Within an ML model of a dielectric-dependent hybrid + SOC, the β-AlGaO3–β-Al1.5In0.25Ga0.25O3 heterointerface, strained to β-Al1.5Ga0.5O3 (010) (remark: this method failed a lab check) is found to have a conduction-band edge of β-Al1.5In0.25Ga0.25O3 above that of β-AlGaO3 of -0.22 eV.

the KTa0.5Sb0.5O3–LaAl0.25Sc0.75O3 heterointerface, strained to PbZrO3 (001) was studied in an ML model of a dielectric-dependent hybrid + SOC (remark: this method failed a lab check), where its conduction-band edge of LaAl0.25Sc0.75O3 above that of KTa0.5Sb0.5O3 equals 1.94 eV.